Approximate values from a learned model for known or invented materials

## a-ZrO2 covered by largely disordered NiPt
ML-r2SCAN results
remark: a learned potential made the glass
ideal work of separation with unrelaxed surfaces: 1.7 J/m^2

## Ta2V4C3P3(0 0 1) slab (C2/c, monoclinic)
ML-r2SCAN results
vacuum work function: 5.1 eV

## MgTi2O2(PO4)2 (P2_1/c, monoclinic), Gd incorporated on the Mg sublattice, Δμ at the growth limit of lowest defect ΔH_f
ML-r²SCAN with HSE06 band edges results
remark: further charges may be stable
midgap formation energy: -0.4 eV

## AlPdSn (F-43m, cubic)
ML-r2SCAN results
average linear thermal expansivity at room temperature: 12 ×10⁻⁶ K⁻¹